In place of calculations or measurements, all entries below give a machine-learned model's estimate of what the named method would yield. Some random noise has been added.

Evaluating the relaxed work of separation for a layer of TiN(001) on a substrate of N-ended Ta2N(-12-11) (ε-Fe2N structure) with Mn at 0.17 monolayer coverage sandwiched between them (remark: not checked against measurements) with ML-predicted DFT (r2SCAN) gives 2.1 J/m2.
When a pair made of an interstitial molybdenum atom and an interstitial molybdenum atom in diamond cubic elemental silicon is treated with ML-predicted hybrid DFT (HSE06), the binding energy of the complex (neutral defects, energy cost of separating the pair) is about 0.7 eV.
For the Re(0001)/AlN(11-20) (wurtzite structure) boundary decorated with 11.2 Mn atoms per square nanometre (remark: this method failed its lab check), ML-predicted r2SCAN+rVV10 gives the relaxed film-substrate work of separation as 3.2 J/m2.
Here the solute segregation energy (energy with the dopant at its preferred interface site less that with it in the semiconductor) for Ga on the Si sublattice at the interface of SiGe(110) with an overlayer of K (bcc) (remark: an idealized interface) is given by ML-predicted DFT (r2SCAN) as about -0.4 eV.
Here the relaxed separation energy per unit area for a layer of CuPd(110) on a substrate of VN(001) (rock salt structure) with 11.9 atoms/nm² of O sandwiched between them (remark: this method has passed no lab check, and failed one on pairs that react) is given by ML-predicted r2SCAN+rVV10 as about 0.9 J/m2.
The segregation energy (dopant energy at the best interface site minus that inside the semiconductor) for the Y3Ge5/Si(111) interface with the O interstitial (remark: an idealized interface), according to ML-predicted DFT (r2SCAN), is about -1.21 eV.
For the relaxed work of adhesion of Ta(110) on C-ended Ti3AlC(111) (antiperovskite structure) with 13.9 atoms/nm² of Cl trapped beneath the film (remark: this method has passed no lab check, and failed one on pairs that react), ML-predicted r2SCAN+rVV10 yields about 2.8 J/m2.
When the (C$_{\mathrm{S}}$ + Bi$_{\mathrm{S}}$) complex in cubic ZnS is treated with ML-predicted hybrid DFT (HSE06), the association energy (positive if bound) for neutral defects is 1.67 eV.
